ML estimates (not simulated directly):

Formula & Functional & Remark & Estimated Tauc gap [eV] \\
\hline
amorphous Ta54Ti39Zr7 oxide & ML-r2SCAN with HSE06's shift & a learned potential made the glass; this method failed a lab check & 4.29 \\
Hf$_{23.8}$La$_{6.3}$Al$_{3.5}$Zr$_{1.4}$O$_{65}$ glass & ML-r2SCAN with HSE06's shift & a learned potential made the glass; this method failed a lab check & 5.51 \\
amorphous Sb17Te68Se15 & ML-r2SCAN with HSE06's shift & a learned potential made the glass; this method failed a lab check & 0.56 \\
Hf$_{25.4}$Zr$_3$Si$_{2.6}$Ta$_2$O$_{67}$ glass & ML-r2SCAN with HSE06's shift & a learned potential made the glass; this method failed a lab check & 5.24 \\
Sr$_{21.4}$Si$_{19.1}$Ca$_5$O$_{34.3}$N$_{20.2}$ glass & ML-r2SCAN with HSE06's shift & a learned potential made the glass; this method failed a lab check & 3.86 \\
In$_{21}$Hf$_{10.7}$Si$_{5.2}$O$_{63.2}$ glass & ML-r2SCAN with HSE06's shift & a learned potential made the glass; this method failed a lab check & 3.36 \\
Nb$_{22.3}$Y$_{5.8}$Zr$_{2.4}$O$_{69.4}$ glass & ML-r2SCAN with HSE06's shift & a learned potential made the glass; this method failed a lab check & 4.29 \\
Si$_{18.8}$Y$_{8.1}$P$_{6.7}$O$_{66.4}$ glass & ML-r2SCAN with HSE06's shift & a learned potential made the glass; this method failed a lab check & 6.84 \\
tin-gallium-tellurium glass (20 at.% Sn, 8 at.% Ga and 72 at.% Te) & ML-r2SCAN with HSE06's shift & a learned potential made the glass; this method failed a lab check & 0.36 \\
Si$_{32.7}$Al$_{8.7}$O$_{19.4}$N$_{39.3}$ glass & ML-r2SCAN with HSE06's shift & a learned potential made the glass; this method failed a lab check & 4.93 \\
amorphous W49Ta36P15 oxide & ML-r2SCAN with HSE06's shift & a learned potential made the glass; this method failed a lab check & 4.10 \\
Ta$_{18.4}$Zn$_{6.1}$Ti$_{4.8}$Ge$_{2.9}$O$_{67.7}$ glass & ML-r2SCAN with HSE06's shift & a learned potential made the glass; this method failed a lab check & 4.48 \\
Zr$_{19.5}$Y$_{9.7}$Al$_{6.9}$O$_{63.9}$ glass & ML-r2SCAN with HSE06's shift & a learned potential made the glass; this method failed a lab check & 5.29 \\
B$_{22.9}$Al$_{13.2}$Si$_{7.9}$O$_{28}$N$_{28}$ glass & ML-r2SCAN with HSE06's shift & a learned potential made the glass; this method failed a lab check & 4.92 \\
amorphous Zn67Co22In11 oxide & ML-r2SCAN with HSE06's shift & a learned potential made the glass; this method failed a lab check & 2.49 \\
amorphous Sc65Al35 oxynitride with 22% N & ML-r2SCAN with HSE06's shift & a learned potential made the glass; this method failed a lab check & 4.17 \\
Al$_{28.4}$Bi$_{11.6}$O$_{60}$ glass & ML-r2SCAN with HSE06's shift & a learned potential made the glass; this method failed a lab check & 4.00 \\
germanium-antimony-selenium-sulfur glass (32 at.% Ge, 18 at.% Sb, 39 at.% Se and 11 at.% S) & ML-r2SCAN with HSE06's shift & a learned potential made the glass; this method failed a lab check & 0.84 \\
amorphous Ge45As15Se40 & ML-r2SCAN with HSE06's shift & a learned potential made the glass; this method failed a lab check & 0.75 \\
tungsten-selenium glass (14 at.% W and 86 at.% Se) & ML-r2SCAN with HSE06's shift & a learned potential made the glass; this method failed a lab check & 1.46 \\
zirconium-tellurium-selenium glass (26 at.% Zr, 30 at.% Te and 44 at.% Se) & ML-r2SCAN with HSE06's shift & a learned potential made the glass; this method failed a lab check & 1.23 \\
Hf$_{34.2}$Al$_{4.2}$O$_{35.1}$N$_{26.5}$ glass & ML-r2SCAN with HSE06's shift & a learned potential made the glass; this method failed a lab check & 3.42 \\
amorphous Si89Y7Al4 oxynitride with 79% N & ML-r2SCAN with HSE06's shift & a learned potential made the glass; this method failed a lab check & 4.53 \\
gallium-tungsten-sulfur glass (15 at.% Ga, 7 at.% W and 78 at.% S) & ML-r2SCAN with HSE06's shift & a learned potential made the glass; this method failed a lab check & 1.65 \\
aluminum-germanium-selenium glass (37 at.% Al, 28 at.% Ge and 35 at.% Se) & ML-r2SCAN with HSE06's shift & a learned potential made the glass; this method failed a lab check & 1.49 \\
Hf$_{12.2}$Nb$_8$Zr$_{6.7}$Si$_{5.1}$O$_{68}$ glass & ML-r2SCAN with HSE06's shift & a learned potential made the glass; this method failed a lab check & 4.49 \\
amorphous Ga2Se98 & ML-r2SCAN with HSE06's shift & a learned potential made the glass; this method failed a lab check & 1.45 \\
P$_{18.1}$Al$_{8.2}$Hf$_{3.8}$Si$_{1.6}$O$_{68.3}$ glass & ML-r2SCAN with HSE06's shift & a learned potential made the glass; this method failed a lab check & 6.77 \\
indium-arsenic-tellurium-selenium glass (12 at.% In, 4 at.% As, 13 at.% Te and 71 at.% Se) & ML-r2SCAN with HSE06's shift & a learned potential made the glass; this method failed a lab check & 1.06 \\
amorphous Si53Al19P15Hf13 oxynitride with 39% N & ML-r2SCAN with HSE06's shift & a learned potential made the glass; this method failed a lab check & 4.50 \\
P$_{27.5}$Ge$_{6.4}$O$_{35}$N$_{31.1}$ glass & ML-r2SCAN with HSE06's shift & a learned potential made the glass; this method failed a lab check & 4.73 \\
Si$_{29}$B$_{3.6}$La$_{3.6}$O$_{53.6}$N$_{10.2}$ glass & ML-r2SCAN with HSE06's shift & a learned potential made the glass; this method failed a lab check & 5.76 \\